Approximate values: calculated results with some random noise added.

With approximate HSE06, the migration barrier in the (0 0 1) plane for Ta_{i} migration in rhombohedral yttrium oxide fluoride (R-3m, q=+5) (remark: In r2SCAN a form with the displaced host atom further from the guest, or the host further rearranged, lies up to 0.3 eV below the lowest compact form; In r2SCAN the search met a form with two or more host atoms on other elements' sites, 3.6 eV under the path's top; The r2SCAN search in 96 sites also met a path whose top is at only about 2.0 eV) is about 3.44 eV.
Our approximate HSE06 estimate of the migration barrier in the (0 0 1) plane for Ti migration by the interstitial mechanism in WSe2 (P63/mmc, bulk 2H, charge +1, unpaired electrons: 3) is 0.7 eV.
Here the migration barrier in the (1 1 0) plane for F_{i} migration in tetragonal strontium titanium oxide (I4/mcm, q=-1) is given by approximate HSE06 as about 0.9 eV.
System: Ta_{i} migration in diamond-cubic germanium (Fd-3m, q=+2, unpaired electrons: 3); functional: approximate r²SCAN; 3D migration energy barrier E_m: about 1.5 eV.
This section concerns vacancy-mediated B diffusion on the Si sublattice in C54 titanium disilicide (Fddd), whose migration energy barrier along the [1 1 0] direction in approximate r²SCAN is 1.01 eV.
Q: What is the approximate HSE06 3D migration energy barrier E_m for Ar_{i} migration in zinc-blende ZnSe (F-43m, q=0)? A: 0.59 eV.
